Estimated by a model fitted to DFT

MoSi2 (110)/Sr3P2O8 (0001) interface
functional: ML-predicted r²SCAN+rVV10
remark: this method failed a lab check: work of separation
work of separation: 0.63 J/m²

P63/mmc NbSe2(0001) on R-3m RbErS2(0001)
functional: ML-predicted r²SCAN+rVV10
remark: this method failed a lab check: work of separation
work of separation: 0.36 J/m²

La2BiO2 (101)/Ta3B2 (100) interface
functional: ML-predicted r²SCAN+rVV10
work of separation: 2.16 J/m²

CuSe2 (101)/TaRu (110) interface
functional: ML-predicted r²SCAN+rVV10
work of separation: 3.61 J/m²